Surrogate-model predictions

* P4_132 Ta3Al2C(100) on a P4_32_12 yttrium pyrogermanate (001) substrate: estimated r2SCAN+rVV10 (remark: this method failed a lab check: work of separation) work per unit area to separate the interface into two free surfaces 2.37 J/m²
* I4/mcm copper dialuminide (101) on a Pnma dicalcium silicide (100) substrate: estimated r2SCAN+rVV10 (remark: this method failed a lab check: work of separation) work per unit area to separate the interface into two free surfaces 1.29 J/m²
* Pnma titanium monoboride (001) on an I4/mmm zirconium trialuminide (001) substrate: estimated r2SCAN+rVV10 work per unit area to separate the interface into two free surfaces 3.46 J/m²
* Pnma nickel germanide (101) on an I4/mmm Sm2O2Te(101) substrate: estimated r2SCAN+rVV10 (remark: this method failed a lab check: work of separation) work per unit area to separate the interface into two free surfaces 1.12 J/m²
* Pnma iron monoboride (110) on a Pnnm platinum digermanide (110) substrate: estimated r2SCAN+rVV10 work per unit area to separate the interface into two free surfaces 1.86 J/m²
* P63/mmc Os(0001) on P63/mmc Tm(0001): estimated r2SCAN+rVV10 work per unit area to separate the interface into two free surfaces 4.39 J/m²
* Pm-3m PdCu3(111) on a R-3c nickel carbide (01-12) substrate: estimated r2SCAN+rVV10 work per unit area to separate the interface into two free surfaces 3.87 J/m²
* P42/mnm V8N(100) on Fd-3m LiZn(100): estimated r2SCAN+rVV10 work per unit area to separate the interface into two free surfaces 2.67 J/m²